Compound  Space group  Case  Functional  VBM depth below vacuum [eV]
Ba2CdAs2  Cmc21, #36  (010) surface plane, from the bulk band edges  ML-HSE06  3.04